Estimates, from a fitted model

# ML-estimated lattice parameter a [Å]; ML-estimated linear thermal expansion coefficient [10⁻⁶/K]; ML-estimated highest phonon frequency [cm⁻¹]
DySi6Sn6 (P6/mmm) 6.106, 10.5, 352
tetragonal Ni8Sb8IS (P4) 8.14, 14.8, 326
tetragonal DyO4Ta8 (I4/mmm) 6.018, 7.1, 533
tetragonal iridium(VI) oxide (IrO3) (P42/mnm) 4.714, 6.5, 774
BaMn0.75Fe1.25As2 (I4/mmm) 4.030, 14.3, 265
tetragonal SrGe2Sn4 (I4/mcm) 8.36, 17.4, 183
AgBr0.9I0.1 (Fm-3m) 7.17, 33.8, 107
Mn2C (P63/mmc) 3.874, 13.2, 601